Estimates from a network trained on simulations for possibly hypothetical materials (not first-principles results).

In₈Mg₃Ba₃ in Immm, no. 71 by ML-r²SCAN => electronic density of states N(E_F) with SO coupling 0.302 per eV per atom
RbAsSe₂Te in P-1, no. 2 by ML-r2SCAN+rVV10 => energy difference between the first and second conduction bands 0.34 eV
TaV in P31m by ML-r²SCAN => estimated band gap with SOC 0.00 eV
melt-quenched amorphous Te-S-Si-Sn (27 at.% S, 24 at.% Si and 8 at.% Sn, balance Te) by ML-r2SCAN+rVV10 (remark: a learned potential made the glass) => mean nearest-neighbour bond distance 2.480 Å